Machine-learning estimates, not calculations

| Compound | Symmetry | Case | Functional | Binding energy (positive if they attract) (Nb_Hf(-1) + F_i(-1) → Nb_Hf–F_i(-2)) [eV] |
|---|---|---|---|---|
| HfO2 | Pca21 | Nb_Hf-F_i pair | ML-estimated HSE06 | 0.06 |